| Formula | Functional | Interfacial energy [J/m^2] |
|---|---|---|
| LaTe/CdTe(001) Schottky contact | ML-r2SCAN | -0.33 |
| YC₂/AlN(0001) Schottky contact | ML-r2SCAN | 1.57 |
| Bi on AlAs(001) | ML-r2SCAN | 0.77 |
| CuSe₂/diamond(110) Schottky contact | ML-r2SCAN | 4.07 |